Formula	Space group	System	Functional	Remark	Result
Mg3 Pd3 Ti2	Pmmm	-	ML-DFT (r2SCAN)	-	G 38.5 GPa
As3 Rb2 Tl2	C2/m	-	ML-r2SCAN+rVV10	-	ΔE$_f$ -0.34 eV/atom
Ti16B31N	P-6m2	-	ML-DFT (r2SCAN)	-	predicted E$_{gap}$ 0.00 eV
yttrium indium oxide	P6$_3$cm	magnesium at the yttrium position	ML-DD-RSH-CAM	further charges may be stable	(0/-1) charge transition level above the VBM 2.13 eV